A (112̄0) slab of KRb₃TcIrO₈ (P3̄m1) (from the bulk band edges) was studied in ML-HSE06, where its ionization energy equals 5.2 eV.

A (010) slab of Ag₂MgGeSe₄ (Pmn2₁) (from the bulk band edges) was studied in ML-HSE06, where its ionization energy equals 5.8 eV.

A (111) slab of NiFeTa₄O₁₂ (Cmmm) (from the bulk band edges) was studied in ML-r2SCAN+U, where its ionization energy equals 5.9 eV.

A (201) slab of ZrSb₂S₆ (P4₂/m) (from the bulk band edges) was studied in ML-HSE06, where its ionization energy equals 6.1 eV.

A (100) slab of C₂₀H₁₉Br (Pc) (from the bulk band edges) was studied in ML-r2SCAN+rVV10, where its ionization energy equals 5.1 eV.

Within ML-r2SCAN+U, the (001) surface of Cr2GeO5 (I41/amd) (from the bulk band edges) is found to have an ionization energy of 6.4 eV.

A (213̄1) slab of La₇Mo₇O₃₀ (R3̄) (from the bulk band edges) was studied in ML-r2SCAN+U, where its ionization energy equals 5.2 eV.

A (111̄) slab of SGe₂O₆ (C2/c) (from the bulk band edges) was studied in ML-HSE06, where its ionization energy equals 8.7 eV.